ML-r2SCAN+U gives SnMnO₄ (C2/m, no. 12) a shear elastic modulus of 67 GPa.
an ML model of a dielectric-dependent hybrid with spin–orbit coupling predicts that KNbO3/PbHf0.25Ge0.75O3 on LSAT(001) (remark: this method failed a lab check) has a conduction band offset E_c(PbHf₀.₂₅Ge₀.₇₅O₃) − E_c(KNbO₃) of 1.0 eV.
ML-r²SCAN gives Zr5PtZn4 (P4/mmm) a shear elastic modulus of 39 GPa.
ML-r2SCAN with HSE06's shift gives BAlSiOxNy glass (B:Al:Si = 83:13:4, O:N = 82:18) (remark: a learned potential made the glass; this method failed a lab check) an estimated Tauc gap of 5.9 eV.